As<sub>3</sub>Fe<sub>7</sub>La<sub>6</sub>O<sub>24</sub> (space group P-6m2) | ML-r²SCAN+U | m<sub>h</sub>* 3.8 m_e
SeSn<sub>2</sub> (space group Pmmn) | ML-r2SCAN meta-GGA | ΔH<sub>f</sub> -0.23 eV/atom
HfNi<sub>2</sub>Ga/AlSb(001) | ML-r2SCAN meta-GGA | specific interface energy γ<sub>i</sub> 0.62 J/m2
CoO<sub>4</sub>V (space group Cmcm) | ML-r²SCANh | estimated bandgap 2.68 eV
NbB<sub>2</sub>/O-terminated diamond(001) | ML-r2SCAN meta-GGA | specific interface energy γ<sub>i</sub> -2.99 J/m2
Ni<sub>3</sub>Si(100) on AgInS<sub>2</sub>(103) | ML-r²SCAN+rVV10 (remark: this method failed a lab check) | ideal work of separation (W<sub>sep</sub>) 2.74 J/m2
ML arsenene supported on Os(10-10) | ML-r²SCAN+rVV10 with HSE06 band edges (remark: this method failed a lab check) | electron Schottky barrier 0.99 eV
CdDyKTe<sub>3</sub>(130) surface (space group Cmcm) | ML-r²SCAN+rVV10 (remark: 4f levels left out) | ionization energy 4.85 eV